Estimates, from a fitted model

# ML-estimated highest phonon frequency [cm⁻¹]; ML-estimated enthalpy of formation [eV/atom]; ML-estimated thermal conductivity [W/(m K)]; ML-estimated temperature of fusion [K]; ML-estimated atomic volume [Å³]
GdBiTl is 125 -0.63 9 1288 29.1
NbK3Te8 is 230 -0.66 0.76 930 34.9
CrCu(SbS3)2 is 387 -0.44 1.1 956 20.8
AlSb0.75As0.25 is 356 -0.33 18 1360 27.2
Zn3CaSiN4 is 901 -0.77 3.4 1736 11.82
Mo6N5 is 625 -0.45 22 2091 10.44
LiV2GaO7 is 1008 -2.34 2.5 1112 12.01
Mn2Ti4O is 521 -0.96 6.6 1717 13.57
CsNa0.18Tl0.72Cl3 is 304 -1.60 0.50 696 31.6
Cs0.06Rb0.94Fe2Se3 is 302 -0.73 1.9 1068 26.6
AuOAs is 649 -0.41 2.9 837 17.86
Cu2SbHO5 is 2299 -1.18 3.7 1220 11.12
LiB6 is 1150 -0.25 48 2015 8.01
CeTlGe is 198 -0.59 1.5 1403 25.9
Hf0.19Mo1.81P is 444 -0.55 10 2155 14.39
ScP0.04V0.96O4 is 932 -3.05 5.9 1838 11.81